Rough figures, taken from calculations and perturbed at random.

The separation work for orthorhombic BiVO4(010) with a CoSi2(110) overlayer (remark: this method failed a lab check: work of separation), according to approximate r²SCAN+rVV10, is about 1.21 J m-2.
The entry for CaF2(110) with an ilmenite-type CaSnO3(01-12) overlayer records the approximate r²SCAN+rVV10 separation work as 1.16 J m-2.
For the separation work for P63/mmc AuSn(10-11) on P-62m Pd2Si(10-10), the approximate r²SCAN+rVV10 value is about 2.68 J m-2.
The approximate r²SCAN+rVV10 result for the separation work of P63/m AcBr3(10-10) on Cmce P(010) is about 0.1 J m-2.
Using approximate r²SCAN+rVV10, we find that the separation work for CsPbCl3(110) with a Nb5Si3(110) overlayer (remark: this method failed a lab check: work of separation) is 1.8 J m-2.
The approximate r²SCAN+rVV10 functional places the ideal work of separation (W_sep) for Hf(0001) on NbB(111) (CrB structure) at 4.47 J m-2.
In approximate r²SCAN+rVV10, the separation work associated with R-3c Ba3W2O9(01-12) on Ama2 Sr2GeSe4(010) is about 0.66 J m-2.
For P4/mmm FePt(001) on Fm-3m Cu(100), approximate r²SCAN+rVV10 gives the separation work as about 3.30 J m-2.
The separation work obtained with approximate r²SCAN+rVV10 for CuAl2(110) with a tetragonal MoO2(101) overlayer is 2.2 J m-2.
System: cubic TaN(100) with a TiSi2(111) [Fddd] overlayer; functional: approximate r²SCAN+rVV10; separation work: 1.1 J m-2.
We report the approximate r²SCAN+rVV10 separation work for Fd-3m LaRh2(111) on P63/mmc Nd(0001) as 3.00 J m-2.
As for SnTe(110) with a Rb2ZnCl4(010) overlayer, the separation work with approximate r²SCAN+rVV10 comes out at about 0.29 J m-2.
This section concerns CuTe(001) with a HfH2(101) overlayer, whose separation work in approximate r²SCAN+rVV10 is about 0.8 J m-2.
For the ideal work of separation (W_sep) of the interface between Ir(111) and ZnO(10−10) (wurtzite structure) (remark: this method failed a lab check: a work of adhesion's change between two substrates), approximate r²SCAN+rVV10 yields about 1.5 J m-2.
Estimated separation work for Pm-3m FeCo(110) on P63mc CdS(10-10) (remark: this method failed a lab check: work of separation) (approximate r²SCAN+rVV10): about 1.49 J m-2.
In approximate r²SCAN+rVV10, the separation work associated with LiTaO3(11-20) with a TiAl3(112) overlayer (remark: this method failed a lab check: work of separation) is about 1.2 J m-2.
